| Crystal | Symmetry | Functional | Estimated smallest same-k valence-to-conduction gap with SOC [eV] |
|---|---|---|---|
| Rb$_{2}$Na$_{4}$TlGaO$_{6}$ | No. 4 | ML-DFT-HSE06 | 2.96 |
| Ac$_{4}$Zn$_{2}$As$_{3}$PO$_{2}$ | No. 160 | ML-DFT-r2SCAN | 0.73 |
| N$_{11}$H$_{8}$Br$_{3}$O$_{7}$Re | No. 2 | ML-r²SCAN+rVV10 | 1.55 |
| Rb3I2Br | P-3m1 | ML-r²SCAN+rVV10 | 4.08 |
| Ag$_{2}$HgSiTe$_{2}$Se$_{2}$ | No. 5 | ML-r²SCAN+rVV10 | 0.46 |
| BaSb$_{2}$Te$_{4}$ | No. 12 | ML-r²SCAN+rVV10 | 0.76 |
| RbPbBiO$_{3}$ (rubidium lead bismuth oxide) | No. 11 | ML-DFT-HSE06 | 2.82 |
| Ge3MoSe8 | P-6m2 | ML-DFT-HSE06 | 1.03 |
| FrK$_{2}$PdF$_{5}$ (francium potassium palladium fluoride) | No. 127 | ML-DFT-HSE06 | 4.61 |
| CsLiCeI$_{6}$ (cesium lithium cerium iodide) | No. 163 | ML-DFT-HSE06 | 1.71 |
| Al$_{2}$WO$_{6}$ (aluminum tungsten oxide) | No. 162 | ML-DFT-r2SCAN | 3.05 |
| AlIn$_{7}$HgAs$_{8}$P$_{2}$ | No. 2 | ML-r²SCAN+rVV10 | 0.40 |